Predictions of a model fitted to DFT for real and hypothetical materials (not calculations).

largely disordered BeW–HfO2 interface by ML-r²SCAN (remark: a learned potential made the glass) → work of separation W_sep without relaxation 3.27 J/m^2
ReTc–HfO2 interface by ML-r²SCAN (remark: a learned potential made the glass) → work of separation W_sep without relaxation 2.66 J/m^2
SnTi–HfO2 interface, interfacial oxygen 4.5 nm⁻² by ML-r²SCAN (remark: a learned potential made the glass) → work of separation W_sep without relaxation 3.09 J/m^2
crystalline Hf3BeC4–Al2O3 interface by ML-r²SCAN (remark: a learned potential made the glass) → work of separation W_sep without relaxation 2.78 J/m^2
CdLu–HfSiO4 interface by ML-r²SCAN (remark: a learned potential made the glass) → work of separation W_sep without relaxation 2.23 J/m^2
crystalline NbIr–ZrO2 interface by ML-r²SCAN (remark: a learned potential made the glass) → work of separation W_sep without relaxation 3.96 J/m^2
crystalline Hf3MoN4–Al2O3 interface, interfacial oxygen 7 nm⁻² by ML-r²SCAN (remark: a learned potential made the glass) → work of separation W_sep without relaxation 4.35 J/m^2
Mg3Si–ZrO2 interface by ML-r²SCAN (remark: a learned potential made the glass) → work of separation W_sep without relaxation 2.20 J/m^2
crystalline Hf3ZrN4–HfO2 interface, interfacial oxygen 4.5 nm⁻² by ML-r²SCAN (remark: a learned potential made the glass) → work of separation W_sep without relaxation 5.24 J/m^2
Ga3Y–Al2O3 interface by ML-r²SCAN (remark: a learned potential made the glass) → work of separation W_sep without relaxation 1.47 J/m^2
Pt3W–ZrO2 interface by ML-r²SCAN (remark: a learned potential made the glass) → work of separation W_sep without relaxation 1.92 J/m^2
largely disordered CaMo–HfO2 interface, interfacial oxygen 4.5 nm⁻² by ML-r²SCAN (remark: a learned potential made the glass) → work of separation W_sep without relaxation 3.23 J/m^2
Co3Sc–SiO2 interface by ML-r²SCAN (remark: a learned potential made the glass) → work of separation W_sep without relaxation 2.27 J/m^2
crystalline Ni3W–Al2O3 interface, interfacial oxygen 7 nm⁻² by ML-r²SCAN (remark: a learned potential made the glass) → work of separation W_sep without relaxation 1.99 J/m^2
crystalline Ir3Cu on amorphous HfO2 with 7 O/nm² between them by ML-r²SCAN (remark: a learned potential made the glass) → work of separation W_sep without relaxation 1.74 J/m^2
Ru3Ta–Al2O3 interface, interfacial oxygen 7 nm⁻² by ML-r²SCAN (remark: a learned potential made the glass) → work of separation W_sep without relaxation 2.04 J/m^2
crystalline W3TiN4–ZrO2 interface, interfacial oxygen 7 nm⁻² by ML-r²SCAN (remark: a learned potential made the glass) → work of separation W_sep without relaxation 4.36 J/m^2
Sc3W on amorphous HfO2 by ML-r²SCAN (remark: a learned potential made the glass) → work of separation W_sep without relaxation 3.95 J/m^2
Hf3Mn–HfSiO4 interface by ML-r²SCAN (remark: a learned potential made the glass) → work of separation W_sep without relaxation 2.88 J/m^2
PbTc–ZrO2 interface, interfacial oxygen 2 nm⁻² by ML-r²SCAN (remark: a learned potential made the glass) → work of separation W_sep without relaxation 1.16 J/m^2
crystalline Ti3MoN4–Al2O3 interface, interfacial oxygen 7 nm⁻² by ML-r²SCAN (remark: a learned potential made the glass) → work of separation W_sep without relaxation 3.71 J/m^2
ScV–HfO2 interface, interfacial oxygen 4.5 nm⁻² by ML-r²SCAN (remark: a learned potential made the glass) → work of separation W_sep without relaxation 3.73 J/m^2
crystalline Nb3CuC4–HfO2 interface by ML-r²SCAN (remark: a learned potential made the glass) → work of separation W_sep without relaxation 1.37 J/m^2
crystalline Mo3WC4–Al2O3 interface by ML-r²SCAN (remark: a learned potential made the glass) → work of separation W_sep without relaxation 0.88 J/m^2
crystalline Hf3AgN4–HfO2 interface, interfacial oxygen 4.5 nm⁻² by ML-r²SCAN (remark: a learned potential made the glass) → work of separation W_sep without relaxation 4.87 J/m^2
PdSi–Al2O3 interface, interfacial oxygen 7 nm⁻² by ML-r²SCAN (remark: a learned potential made the glass) → work of separation W_sep without relaxation 2.81 J/m^2
Fe3Ni–HfO2 interface by ML-r²SCAN (remark: a learned potential made the glass) → work of separation W_sep without relaxation 2.16 J/m^2
Ti3Cu on amorphous ZrO2 by ML-r²SCAN (remark: a learned potential made the glass) → work of separation W_sep without relaxation 4.22 J/m^2
Bi3Pt on amorphous HfO2 with 4.5 O/nm² between them by ML-r²SCAN (remark: a learned potential made the glass) → work of separation W_sep without relaxation 2.00 J/m^2
Ba3Lu–HfO2 interface, interfacial oxygen 2 nm⁻² by ML-r²SCAN (remark: a learned potential made the glass) → work of separation W_sep without relaxation 2.96 J/m^2
OsSi–ZrO2 interface, interfacial oxygen 7 nm⁻² by ML-r²SCAN (remark: a learned potential made the glass) → work of separation W_sep without relaxation 2.99 J/m^2
crystalline Al3Ta–ZrO2 interface by ML-r²SCAN (remark: a learned potential made the glass) → work of separation W_sep without relaxation 2.33 J/m^2